Estimates, from a fitted model

For each compound: ML-estimated thermal conductivity κ [W/(cm K)]; ML-estimated point of fusion [K]
Yb<sub>1.17</sub>Sc<sub>0.83</sub>Si<sub>2</sub>O<sub>7</sub> = 0.045 2174
NaGaS2 (Pna21) = 0.036 1167
Ti<sub>2</sub>Ni<sub>12</sub>P<sub>7</sub> = 0.031 1473
Na<sub>1.25</sub>Li<sub>0.75</sub>TiTeO<sub>6</sub> = 0.022 1355
CuLaSCl<sub>2</sub> = 0.008 1083
CoPbF<sub>6</sub> = 0.020 858
In<sub>3</sub>Si<sub>2</sub>Te<sub>6</sub> = 0.0065 817
CaSO<sub>11</sub>Li<sub>14</sub> = 0.033 1287
Ta<sub>2</sub>O<sub>2</sub>(Se<sub>2</sub>O<sub>5</sub>)(SeO<sub>3</sub>)<sub>2</sub> = 0.024 1020
Cr<sub>2</sub>TeS<sub>4</sub> = 0.023 1194
LiTeSb = 0.035 823
K2BaMg2Se4O16 = 0.018 1053
cubic Ho<sub>1.99</sub>Ni<sub>0.01</sub>O<sub>3</sub> (No. 206) = 0.09 2695
W<sub>0.91</sub>Nb<sub>0.09</sub>O<sub>2.941</sub> = 0.052 1529
Ge<sub>2</sub>SiS<sub>4</sub> = 0.017 821
Al<sub>5</sub>In<sub>3</sub>Pb<sub>2</sub>WO<sub>17</sub> = 0.022 1660
PdCl<sub>4</sub> = 0.033 386
Mg<sub>0.75</sub>Zn<sub>0.25</sub>S = 0.061 1750
Sb<sub>2</sub>AuPd = 0.28 907
Ge<sub>0.44</sub>Sn<sub>0.56</sub>Bi<sub>4</sub>Se<sub>7</sub> = 0.0065 919
RbYb(WO<sub>4</sub>)<sub>2</sub> = 0.030 1727
Ba<sub>3</sub>WSe<sub>3.6</sub>O<sub>2.4</sub> = 0.011 1403
MgSi<sub>0.95</sub>Ge<sub>0.05</sub>N<sub>2</sub>Yb<sub>0.02</sub>O<sub>0.03</sub> = 0.16 2102
CuCr<sub>1.02</sub>Sn<sub>0.98</sub>S<sub>4</sub> = 0.013 1225
CsYSe<sub>2</sub> = 0.018 1715
Fe85Ge15 = 0.20 1445
Y<sub>2</sub>CdTeS<sub>3</sub> = 0.020 1686
CuCr<sub>1.69</sub>Sn<sub>0.31</sub>S<sub>4</sub> = 0.018 1402
SbSe<sub>3</sub>Tl<sub>3</sub> = 0.0032 624
LiHoGe = 0.029 1679
C<sub>12</sub>N = 0.67 1763
Ca21Be4Bi18 = 0.011 1365